Rough figures, taken from calculations and perturbed at random

- theta-Al$_2$O$_3$, N–N complex (N$_\text{O}$–N$_\text{O}$): approximate HSE06 hybrid DFT E$_b$ (neutral defects, energy cost of separating the pair) 1.87 eV
- monoclinic Ga$_2$O$_3$, Al–S complex (Al$_\text{Ga}$–S$_\text{O}$): approximate HSE06 hybrid DFT E$_b$ ((Al$_\text{Ga}$–S$_\text{O}$)$^{••}$ from Al$_\text{Ga}^{×}$ + S$_\text{O}^{••}$, energy cost of separating the pair) -0.27 eV